The numbers that follow are not calculations or measurements: all are machine-learned estimates of what the specified method would give. Some random noise has been added.

According to surrogate HSE06, the defect-defect binding energy for the Ru interstitial in the first coordination shell of one Na atom in place of a host Ge atom in SiGe (remark: all defects neutral) equals 2.6 eV.
The value we adopt for the surrogate r2SCAN relaxed separation work of Pd(001) in contact with rock salt-type MgO(110) across an interface containing 10.0 atoms of C per square nanometre (remark: not checked against measurements) is 1.03 J/m².
When Au(001) on scheelite-type CaWO4(001) with 1.3e15 O atoms per square centimetre between them (remark: not checked against measurements) is treated with surrogate r2SCAN, the work of separation (relaxed, with the impurity staying on whichever surface gives the lower energy) is 0.0 J/m2.
For the nearest-neighbour configuration of the O-on-Ge substitution and H at a site normally held by Ge in germanium, the surrogate HSE06 pair binding strength (energy by which the neutral pair lies below its separate neutral constituents) is 1.7 eV.
Property: interfacial segregation energy; system: B at a site normally held by Si at the buried interface of Sr-covered Si(001) (remark: an idealized interface); surrogate r2SCAN value: about -0.5 eV.
In surrogate r2SCAN+rVV10, the relaxed work of separation associated with the interface between TiN(001) and ZrO2(210) (polar orthorhombic hafnia structure) containing O at 0.38 monolayer coverage (remark: this method failed a lab check: a work of adhesion's change between two substrates) is 1.2 J/m².
According to surrogate HSE06, the binding energy (separated minus paired, all defects neutral) for the 1NN complex of one Ta atom in an interstitial position with Ca substituting for Ti in rutile TiO2 equals about 5.41 eV.
Method: surrogate r2SCAN+rVV10; property: impurity-modified work of separation; structure: an overlayer of Pd(001) on β-silicon nitride-type Si3N4(0001) with 1.3e15 atoms/cm² of H at the buried interface (remark: this method failed its lab check); value: about 1.82 J/m².
